crystal; symmetry; case; functional; remark; result
Sc12Ni5Bi2Te6P5; No. 8; -; ML-r2SCAN; -; intrinsic resistivity at 300 K 74 uOhm cm
Ti–B–Hf–O glass (18.9 at.% Ti, 14.3 at.% B, 2.5 at.% Hf and 64.3 at.% O); -; -; ML-r²SCAN with HSE06's shift; "a learned potential made the glass; this method failed a lab check"; predicted optical band gap (Tauc) 4.20 eV
Y3Hf2Ge3N7; No. 7; -; ML-HSE06; -; predicted band-gap energy 0.00 eV
Na3Ca3GaP4; No. 186; -; ML-HSE06; -; optical dielectric constant 6.44
Zr2RhZn8; P4/mmm; -; ML-r2SCAN; -; incompressibility 113 GPa
In0.4375Al0.5625As0.875P0.125/In0.9375Al0.0625As0.75P0.25 interface on InP(110); -; -; ML-HSE06 + SOC; this method failed a lab check; conduction band offset Ec(In0.9375Al0.0625As0.75P0.25) − Ec(In0.4375Al0.5625As0.875P0.125) -0.51 eV
LiIn2SnO; No. 123; (211) facet; ML-r2SCAN; -; γ_surf 0.33 J/m2
Er5Fe5Si6Pd4; P4mm; Fe and Si on each other's sites, charge: 0; ML-r2SCAN; -; antisite pair formation energy (nearby sites) 1.19 eV
Pr5Sr10Si10C3; No. 65; (201) facet; ML-r2SCAN; -; γ_surf 0.79 J/m2
Sc4NiSn6Pt; P1; -; ML-r2SCAN; -; formation energy from the elements -0.60 eV atom⁻¹
CrNi5Zn4; P4/mmm; (001) surface; ML-r2SCAN; -; E_ads(O) from r2SCAN -0.25 eV
Ir(001) on Ti-ended Ti2AlN(0001) (211 MAX structure); -; -; ML-r²SCAN+rVV10; this method failed a lab check; interfacial work of separation 6.59 J/m2
AgMgVO4; No. 62; Tb on the Ag site; ML-r²SCAN with HSE06 band edges; "further charges may be stable; 4f levels left out"; (0/+1) level relative to the valence band maximum 2.91 eV
Li6Nb4Mn5H30; No. 44; (011) facet; ML-r2SCAN; -; γ_surf 0.78 J/m2
HgZn2Se3; No. 44; (100) facet, from the bulk band edges; ML-r²SCAN+rVV10; -; E_vac − E_VBM 5.69 eV
Y2Mg3In3; No. 47; -; ML-r2SCAN; -; free-carrier plasma frequency 4.56 eV